ML-r2SCAN predicts that tetragonal Ti₁₂Sr [I4/mmm] has an imaginary part of the interband dielectric function at 2 eV of 22.

ML-r2SCAN predicts that tetragonal SnCu₅ [P4/mmm] has an imaginary part of the interband dielectric function at 2 eV of 12.

ML-r2SCAN+rVV10 predicts that hexagonal In₃Sb [P6₃/mmc] has an imaginary part of the interband dielectric function at 2 eV of 24.

ML-r2SCAN gives hexagonal Ga₅Ba₃ [P6₃/mmc] an imaginary part of the interband dielectric function at 2 eV of 20.

ML-r2SCAN gives cubic AlIrMgMn [F4̄3m] an imaginary part of the interband dielectric function at 2 eV of 14.

ML-r2SCAN predicts that trigonal In₂SrGe₂ [P3̄m1] has an imaginary part of the interband dielectric function at 2 eV of 19.

ML-r2SCAN predicts that tetragonal Zr₆Sr [P4̄2m] has an imaginary part of the interband dielectric function at 2 eV of 21.

ML-r2SCAN gives tetragonal Pd₃Ni₂Ga₃Al₂Y₇ [P4/mmm] an imaginary part of the interband dielectric function at 2 eV of 19.

ML-r2SCAN predicts that rhombohedral Al₃Y [R3̄m] has an imaginary part of the interband dielectric function at 2 eV of 31.

ML-r2SCAN gives Mg2GaSi3NiIr [Imm2] an imaginary part of the interband dielectric function at 2 eV of 19.

ML-r2SCAN gives cubic Pt₂₅Cu₃CrEr [Fm3̄m] an imaginary part of the interband dielectric function at 2 eV of 21.

ML-r2SCAN gives tetragonal HfYSi₂ [P4/mmm] an imaginary part of the interband dielectric function at 2 eV of 19.

ML-r2SCAN gives RhAgSb [F-43m] an imaginary part of the interband dielectric function at 2 eV of 8.

ML-r2SCAN gives monoclinic Ti₃₃KN₃₇ [C2/m] an imaginary part of the interband dielectric function at 2 eV of 4.0.

ML-r2SCAN predicts that monoclinic Sc₆GeSb₂Se₃ [C2/m] has an imaginary part of the interband dielectric function at 2 eV of 11.

ML-r2SCAN predicts that rhombohedral CuIrRhY [R3m] has an imaginary part of the interband dielectric function at 2 eV of 26.